Crystal	Symmetry	Functional	Result
MoP₂Br₇	#1	ML-r2SCAN shifted to the HSE06 gap	predicted absorption onset energy minus bandgap 0.08 eV
Ca₁₄Mn₂SeO₂₃	#21	ML-r2SCAN	largest local moment 2.5 μB
Pt₁₄AuZn	#162	ML-r2SCAN	electrical resistivity times electron MFP 7 ×10⁻¹⁶ Ω m²
Hf₂CrB₂	#127	ML-r2SCAN	ρ_calc 11 g/cm^3
Y₂AgIr₉	#123	ML-r2SCAN	maximum plasma energy ħω_p 4.7 eV
Fe36Sn6Mo4P23	Cmm2	ML-r2SCAN	CIELAB lightness L* 77
Na4MgSn2Se6	C2	ML-r2SCAN	dimensionless Fröhlich hole–phonon coupling constant 3.2
ZrTaGa₄	#65	ML-r2SCAN	lowest unscreened intraband plasma energy over electric-field directions 3.8 eV